Estimates for ideal, clean interfaces

surrogate r2SCAN+rVV10 predicts that cubic NdMg₂(110) on rhombohedral RbSmSe₂(101̄4) (remark: this method failed a lab check: work of separation) has an interface separation energy of 1 J/m².
surrogate r2SCAN+rVV10 gives hexagonal MoP(101̄0) on cubic AgI(100) (remark: this method failed a lab check: work of separation) an interface separation energy of 0.6 J/m².
surrogate r2SCAN+rVV10 predicts that tetragonal CuAu(101) on cubic RuAl(100) has an interface separation energy of 3.5 J/m².
surrogate r2SCAN+rVV10 predicts that orthorhombic NiGe(001) on orthorhombic W₂C(010) has an interface separation energy of 3.5 J/m².
surrogate r2SCAN+rVV10 gives cubic Pd₃Sn(110) on monoclinic MoO₂(010) an interface separation energy of 1.3 J/m².
surrogate r2SCAN+rVV10 predicts that orthorhombic MoGe₂(101) on cubic PtAl(100) has an interface separation energy of 2.5 J/m².
surrogate r2SCAN+rVV10 predicts that hexagonal Dy(101̄0) on cubic LaMg₃(100) has an interface separation energy of 1.9 J/m².
surrogate r2SCAN+rVV10 predicts that a CuAu(101)/B-type pentoxide-structured Nb₂O₅(110) stack (remark: this method failed a lab check: a work of adhesion's change between two substrates) has a work of interfacial separation per unit area of 0.8 J/m².
surrogate r2SCAN+rVV10 gives a Sc(0001)/GeO₂(110) (rutile type) stack (remark: this method failed a lab check: a work of adhesion's change between two substrates) a work of interfacial separation per unit area of 3.6 J/m².
surrogate r2SCAN+rVV10 gives tetragonal ZrH₂(101) on orthorhombic Co₂Si(100) an interface separation energy of 3.4 J/m².
surrogate r2SCAN+rVV10 gives rhombohedral Y₂C(0001) on cubic CsH(100) (remark: this method failed a lab check: work of separation) an interface separation energy of 1 J/m².
surrogate r2SCAN+rVV10 gives tetragonal Mo₂N(100) on hexagonal Hf₅Ge₃(101̄0) an interface separation energy of 4 J/m².
surrogate r2SCAN+rVV10 predicts that I4/m Ti5Se4(100) on Pm-3m FeCo(110) has an interface separation energy of 2.3 J/m².
surrogate r2SCAN+rVV10 predicts that hexagonal LaSeF(0001) on rhombohedral ZnGeO₃(0001) has an interface separation energy of 1.1 J/m².
surrogate r2SCAN+rVV10 gives cubic GaAs(111)A on cubic CeO₂(111) an interface separation energy of 1.4 J/m².
surrogate r2SCAN+rVV10 predicts that Fm-3m TaN(100) on Pn-3m SiC2N4(100) (remark: this method failed a lab check: work of separation) has an interface separation energy of 1.6 J/m².
surrogate r2SCAN+rVV10 gives cubic Co₂MnSi(110) on tetragonal Gd₂BiO₂(001) an interface separation energy of 2.7 J/m².
surrogate r2SCAN+rVV10 gives tetragonal NbIr(110) on hexagonal MoN(101̄0) an interface separation energy of 5 J/m².
surrogate r2SCAN+rVV10 predicts that cubic Cu(110) on cubic Rh(110) has an interface separation energy of 4 J/m².
surrogate r2SCAN+rVV10 gives rhombohedral LaCuO₃(011̄2) on orthorhombic CaMnO₃(010) (remark: this method failed a lab check: work of separation) an interface separation energy of 3.7 J/m².
surrogate r2SCAN+rVV10 predicts that rhombohedral RbNdSe₂(101̄4) on monoclinic HfSe₃(001) has an interface separation energy of 0.4 J/m².
surrogate r2SCAN+rVV10 predicts that tetragonal MoSi₂(101) on trigonal Te(101̄0) (remark: this method failed a lab check: work of separation) has an interface separation energy of 1.4 J/m².
surrogate r2SCAN+rVV10 predicts that I4/mmm Ca4P2O(001) on P4/mmm K2PtCl4(001) has an interface separation energy of 0.3 J/m².
surrogate r2SCAN+rVV10 gives R-3c Ni3C(01-12) on P-4m2 CdZnTe2(100) [zincblende (110)] (remark: this method failed a lab check: work of separation) an interface separation energy of 1.8 J/m².